Calculated results with some random noise added

diamond cubic Si in Fd-3m, N on Si's site next to interstitial O | approximate HSE06 | binding energy of the complex (N_Si⁻¹ + O_i⁰ → (N_Si–O_i)⁻¹, > 0 is attractive) 1.14 eV
monoclinic HfO2 in P21/c, C on O's site next to Si on Hf's site | approximate HSE06 | binding energy of the complex (C_O⁺³ + Si_Hf⁰ → (C_O–Si_Hf)⁺³, > 0 is attractive) 3.25 eV